Within ML-DFT-r2SCAN, La4MnZn4Co4Ru3 (P21/m) is found to have a N(E$_F$) of 0.620 per eV per atom.
Within ML-DFT-r2SCAN, Pd$_6$FeRh$_2$ intermetallic (#14) is found to have a N(E$_F$) of 0.87 per eV per atom.
Within ML-DFT-r2SCAN, CoAg3Te2Au3 (P63/mmc) is found to have a N(E$_F$) of 0.204 per eV per atom.
Within ML-DFT-r2SCAN, Y$_8$Be$_2$AlIn intermetallic (#11) is found to have a N(E$_F$) of 0.73 per eV per atom.